| crystal | symmetry | system | method | result |
|---|---|---|---|---|
| triclinic OsY6Br10 | P-1 | evaluated at temperature T = 300 K | ML-r2SCAN+rVV10 | lattice thermal conductivity without isotope scattering 0.89 W m⁻¹ K⁻¹ |
| AgSi2AlO6 | C2/c | at 300 K | ML-r2SCAN | lattice thermal conductivity without isotope scattering 2.36 W m⁻¹ K⁻¹ |
| monoclinic CoSiAsP | Cc | temperature: 300 | ML-r2SCAN | mean κ_lat at 300 K with no phonon–isotope scattering (r2SCAN phonon BTE) 29.4 W m⁻¹ K⁻¹ |
| monoclinic SnCs5Sb2P | P21/c | - | ML-r2SCAN+rVV10 | mean κ_lat at 300 K with no phonon–isotope scattering (r2SCAN phonon BTE) 0.286 W m⁻¹ K⁻¹ |
| tetragonal GaBe2NaTe4 | I-42m | - | ML-r2SCAN | mean κ_lat at 300 K with no phonon–isotope scattering (r2SCAN phonon BTE) 3.5 W m⁻¹ K⁻¹ |
| orthorhombic FeNa9P5 | Pmma | evaluated at temperature T = 300 K | ML-r2SCAN | lattice thermal conductivity without isotope scattering 1.11 W m⁻¹ K⁻¹ |
| trigonal Ca2SCl2 | P-3m1 | - | ML-r2SCAN+rVV10 | mean κ_lat at 300 K with no phonon–isotope scattering (r2SCAN phonon BTE) 4.7 W m⁻¹ K⁻¹ |
| tetragonal SnAlCuSe4 | I-4 | evaluated at temperature T = 300 K | ML-r2SCAN+rVV10 | lattice thermal conductivity without isotope scattering 5.6 W m⁻¹ K⁻¹ |
| monoclinic In5CuS8 | C2 | temperature: 300 | ML-r2SCAN+rVV10 | mean κ_lat at 300 K with no phonon–isotope scattering (r2SCAN phonon BTE) 4.5 W m⁻¹ K⁻¹ |
| tetragonal AlMnSrO4 | P4122 | evaluated at temperature T = 300 K | ML-r2SCAN+U | lattice thermal conductivity without isotope scattering 4.4 W m⁻¹ K⁻¹ |
| MgSn5Te6 | C2/m | - | ML-r2SCAN | mean κ_lat at 300 K with no phonon–isotope scattering (r2SCAN phonon BTE) 1.06 W m⁻¹ K⁻¹ |
| Rb2PtBr6 | Fm-3m | at 300 K | ML-r2SCAN+rVV10 | lattice thermal conductivity without isotope scattering 0.59 W m⁻¹ K⁻¹ |